Predictions of a model fitted to DFT for known or invented materials.

[ML-r²SCAN+rVV10] two-layer NbRhTe4 (remark: this method failed a lab check): work of separation = 0.367 J/m²